{"formula": "thulium aluminum carbide (TmAl3C3)", "sg": "P6_3/mmc", "xc": "ML-DFT (r2SCAN)", "electron DOS effective mass [mₑ]": 0.89}
{"formula": "yttrium titanium oxide (Y3TiO6)", "sg": "Cmc2_1", "xc": "ML-r2SCAN+U", "electron DOS effective mass [mₑ]": 5.8}
{"formula": "HfC10N2H8Br2Cl2", "sg": "P-1", "xc": "ML-r2SCAN+rVV10", "electron DOS effective mass [mₑ]": 7.6}
{"formula": "lithium tantalum oxide (Li5TaO5)", "sg": "C2/m", "xc": "ML-DFT (r2SCAN)", "electron DOS effective mass [mₑ]": 1.64}
{"formula": "calcium niobium oxide (Ca5Nb4O15)", "sg": "P-3m1", "xc": "ML-DFT (r2SCAN)", "electron DOS effective mass [mₑ]": 2.18}
{"formula": "CdSiAg2Te5Mo3Se5", "sg": "P-1", "xc": "ML-r2SCAN+rVV10", "electron DOS effective mass [mₑ]": 1.75}
{"formula": "Se6H5N3OS", "sg": "P21", "xc": "ML-r2SCAN+rVV10", "electron DOS effective mass [mₑ]": 2.66}
{"formula": "AcBS3", "sg": "Pna2_1", "xc": "ML-DFT (r2SCAN)", "electron DOS effective mass [mₑ]": 4.8}
{"formula": "strontium magnesium titanium oxide (SrMg3Ti4O12)", "sg": "Im-3", "xc": "ML-DFT (r2SCAN)", "electron DOS effective mass [mₑ]": 2.25}
{"formula": "silver strontium scandium fluoride (Ag2SrScF7)", "sg": "Imm2", "xc": "ML-DFT (r2SCAN)", "electron DOS effective mass [mₑ]": 0.60}
{"formula": "Ag2Ca2TeSeF2", "sg": "P4mm", "xc": "ML-DFT (r2SCAN)", "electron DOS effective mass [mₑ]": 0.27}
{"formula": "AgPb2F5", "sg": "P21/c", "xc": "ML-r2SCAN+rVV10", "electron DOS effective mass [mₑ]": 1.74}
{"formula": "B16H20BrNO2", "sg": "P-1", "xc": "ML-r2SCAN+rVV10", "electron DOS effective mass [mₑ]": 6.6}
{"formula": "K2LiZn2H5C4O14", "sg": "P2_1/c", "xc": "ML-r2SCAN+rVV10", "electron DOS effective mass [mₑ]": 0.70}
{"formula": "LiGe2N3", "sg": "Cmc2_1", "xc": "ML-DFT (r2SCAN)", "electron DOS effective mass [mₑ]": 0.31}
{"formula": "Sr2Pb2GeFeO6", "sg": "P-1", "xc": "ML-r2SCAN+U", "electron DOS effective mass [mₑ]": 0.71}
{"formula": "AgCaV2O6", "sg": "C2/m", "xc": "ML-DFT (r2SCAN)", "electron DOS effective mass [mₑ]": 6.6}
{"formula": "MoCu4V4Mg2O16", "sg": "P3m1", "xc": "ML-r2SCAN+U", "electron DOS effective mass [mₑ]": 6.2}
{"formula": "CdTaO(SeO3)2", "sg": "P21/c", "xc": "ML-r2SCAN+U", "electron DOS effective mass [mₑ]": 5.3}
{"formula": "InBaPH2O5", "sg": "P-1", "xc": "ML-DFT (r2SCAN)", "electron DOS effective mass [mₑ]": 0.71}
{"formula": "thallium lithium neptunium bromide (TlLiNpBr6)", "sg": "P-31c", "xc": "ML-r2SCAN+rVV10", "electron DOS effective mass [mₑ]": 14.6}
{"formula": "RaBe2La2O6", "sg": "Fddd", "xc": "ML-DFT (r2SCAN)", "electron DOS effective mass [mₑ]": 1.16}
{"formula": "AuU(SeO4)2", "sg": "Ccce", "xc": "ML-r2SCAN+U", "electron DOS effective mass [mₑ]": 10.2}
{"formula": "Li4AlF7", "sg": "F-43m", "xc": "ML-DFT (r2SCAN)", "electron DOS effective mass [mₑ]": 0.70}